# A fitted model's guesses for materials that may not exist

- La2Ta3BiO12 (space group P21): ML-r²SCAN+rVV10 formation enthalpy -3.2 eV per atom
- monoclinic HgAg₂SiTe₂O₂ (space group C2): ML-HSE06+D3 formation enthalpy -0.8 eV per atom